| compound | symmetry | theory | isochoric specific heat at 298 K [J/(g K)] |
|---|---|---|---|
| HgCSeO3F3 | P2_1/c | ML-r²SCAN+rVV10 | 0.40 |